Crystal	Symmetry	System	Theory	Remark	Transition level above valence band (0/-1) [eV]
trigonal NiSiF6	P-31c, no. 163	S_F center	ML-r2SCAN with HSE06 band edges	further charges may be stable	4.88
monoclinic RhAs2	P21/c, no. 14	Sn_As center	ML-DD-RSH-CAM	further charges may be stable	0.00